Estimates for ideal, clean interfaces

1. TiW (100) [bcc (100)]/YB6 (110) stack: surrogate r²SCAN+rVV10 W_sep 4.76 J m-2
2. NiGe (101)/Zr5Ge3 (0001) stack: surrogate r²SCAN+rVV10 W_sep 3.56 J m-2
3. rhombohedral Ga2O3 (01-12)/GdAlO3 (100) stack: surrogate r²SCAN+rVV10 W_sep 1.72 J m-2
4. Ta5Si3 (101)/CaNb2O6 (100) stack: surrogate r²SCAN+rVV10 (remark: this method failed a lab check: work of separation) W_sep 1.47 J m-2
5. Na (100)/NbRh3 (100) stack: surrogate r²SCAN+rVV10 W_sep 1.64 J m-2
6. La (111) on an orthorhombic perovskite-structured SrHfO3 (001) substrate: surrogate r²SCAN+rVV10 (remark: this method failed a lab check: a work of adhesion's change between two substrates) W_sep 1.64 J m-2
7. ZrMo2 (100)/ScSe (100) stack: surrogate r²SCAN+rVV10 W_sep 2.63 J m-2
8. Pm-3m Ba3SnO(100) on Pnma Ir2Si(100): surrogate r²SCAN+rVV10 W_sep 2.63 J m-2
9. AgCl (110)/Ba3As2O8 (01-12) stack: surrogate r²SCAN+rVV10 W_sep 0.99 J m-2
10. InTe (111)/CoSi (110) stack: surrogate r²SCAN+rVV10 W_sep 1.36 J m-2
11. R-3m PdCoO2(0001) on Pmc21 AlGaN2(100) [wurtzite (11-20)]: surrogate r²SCAN+rVV10 (remark: this method failed a lab check: work of separation) W_sep 3.49 J m-2
12. Co2MnSi (110)/rhombohedral LaAlO3 (10-14) stack: surrogate r²SCAN+rVV10 (remark: this method failed a lab check: work of separation) W_sep 1.32 J m-2
13. Cmcm ZrSi(111) on Pnma IrSi(011): surrogate r²SCAN+rVV10 W_sep 2.87 J m-2
14. Cmce Ga(001) on P63/mmc V2AlC(0001): surrogate r²SCAN+rVV10 W_sep 3.78 J m-2
15. P63/mmc NiAs(10-10) on Pm-3m ZrRh3(111): surrogate r²SCAN+rVV10 W_sep 3.28 J m-2
16. PtCoO2 (01-12)/Cu2ZnGeS4 (001) stack: surrogate r²SCAN+rVV10 (remark: this method failed a lab check: work of separation) W_sep 0.76 J m-2
17. R-3m RbSmO2(10-14) on Pnma SrH2(100): surrogate r²SCAN+rVV10 W_sep 0.76 J m-2
18. P6222 NbSi2(0001) on Fm-3m SrS(100): surrogate r²SCAN+rVV10 (remark: this method failed a lab check: work of separation) W_sep 1.14 J m-2
19. Ti2O3 (0001)/Ca2ZnN2 (001) stack: surrogate r²SCAN+rVV10 (remark: this method failed a lab check: work of separation) W_sep 2.19 J m-2
20. HfB2 (10-11)/Na2O (110) stack: surrogate r²SCAN+rVV10 (remark: this method failed a lab check: work of separation) W_sep 1.55 J m-2
21. Na3As (0001)/BaF2 (111) stack: surrogate r²SCAN+rVV10 W_sep 0.43 J m-2
22. Os(0001) on ZrSi(111) (FeB structure): surrogate r²SCAN+rVV10 (remark: this method has passed no lab check, and failed one on pairs that react) W_sep 4.18 J m-2
23. In4Sn3O12 (100)/Ag2BaGeS4 (110) stack: surrogate r²SCAN+rVV10 W_sep 1.37 J m-2
24. PtIn2 (111)/CaIn2P2 (0001) stack: surrogate r²SCAN+rVV10 (remark: this method failed a lab check: work of separation) W_sep 1.76 J m-2
25. ZrGe2 (010)/cubic LaAlO3 (100) stack: surrogate r²SCAN+rVV10 (remark: this method failed a lab check: work of separation) W_sep 2.18 J m-2
26. PtIn2 (111)/Pd7Se2 (001) stack: surrogate r²SCAN+rVV10 W_sep 2.34 J m-2
27. ScGe2 (010)/VTc (110) stack: surrogate r²SCAN+rVV10 W_sep 4.07 J m-2
28. Ti3InN (100)/Ti2N (110) stack: surrogate r²SCAN+rVV10 W_sep 4.13 J m-2
29. P42/mnm RuO2(100) on Pnma NiGe(101): surrogate r²SCAN+rVV10 W_sep 2.19 J m-2
30. Ba (110) on a β-NaFeO2-structured LiGaO2 (100) substrate: surrogate r²SCAN+rVV10 (remark: this method failed a lab check: a work of adhesion's change between two substrates) W_sep 2.27 J m-2
31. NbO (110)/Nb2Se3 (10-1) stack: surrogate r²SCAN+rVV10 W_sep 1.02 J m-2
32. Y2BiO2 (001)/ZrTe (10-10) stack: surrogate r²SCAN+rVV10 W_sep 2.24 J m-2